Values estimated by a neural network.

ML-DFT-r2SCAN run on Lu8Al3Si3Ag3O22 in Pc finished: incompressibility = 148 GPa
ML-DFT-r2SCAN run on glassy WHf (atomic ratio W:Hf = 57:43) (remark: a learned potential made the glass) finished: material density = 15.9 g/cm^3
ML-r2SCAN+rVV10 with HSE06 band edges run on trigonal Sb2Te (0001) deposited on trigonal CaCd2Sb2 (0001) (remark: this method failed a lab check) finished: n-type Schottky barrier height = 0.9 eV
ML-r2SCAN+rVV10 run on tetragonal CuAlSe2 (101) on a tetragonal CaGeN2 (001) substrate (remark: this method failed a lab check) finished: ideal work of separation = 1.6 J/m^2
ML-DFT-r2SCAN run on CaAlFeO4 in Pnma, absolute temperature 300 K finished: lattice thermal conductivity without isotope scattering = 8 W/mK
ML-DFT-r2SCAN run on Ga5Pt3 in P4/mmm finished: modulus of rigidity = 33 GPa
ML-r2SCAN+rVV10 with HSE06 band edges run on Li2USnSe4 in P2/m, Se vacancy, in the growth that favours it most (remark: further charges may be stable) finished: defect formation energy with EF halfway between the VBM and CBM = 1.7 eV
ML-DFT-HSE06 run on Fe2HfO4(100) surface in Ama2, from the bulk band edges finished: valence band maximum below the vacuum level = 5.0 eV
ML-DFT-r2SCAN run on Na3PtIn3O8 in C2/m finished: ΔEf = -1.6 eV/atom
ML-r2SCAN+rVV10 run on NaGeNbO5(111) surface in P222 finished: surface energy σ = 1.2 J/m^2
ML-DFT-r2SCAN run on Cs4ZnSnSi2S2 in Pccm, temperature: 300 finished: isotope-pure κph at T = 300 K, averaged over directions (BTE, r2SCAN) = 0.4 W/mK
ML-DFT-PBEsol run on Pt3Au(10-10) surface in P-6m2 finished: surface energy σ = 1.6 J/m^2
ML-r2SCAN+rVV10 with HSE06 band edges run on Al (111)/Y2Si2O7 (110) finished: n-type Schottky barrier height = 1.8 eV
ML-r2SCAN+rVV10 run on Gd7FeI12 in P1, absolute temperature 300 K finished: lattice thermal conductivity without isotope scattering = 0.7 W/mK
ML-r2SCAN+rVV10 with HSE06 band edges run on cubic LiH (100)/cubic ZnGa2O4 (110) heterojunction finished: valence band lineup (film measured from the substrate) = 2.3 eV
ML-r2SCAN+rVV10 with HSE06 band edges run on Zn2TeSe in P-4m2, erbium-for-zinc substitution (Er_Zn) (remark: further charges may be stable; 4f levels left out) finished: transition level ε(0/+) measured from the VBM = 1.9 eV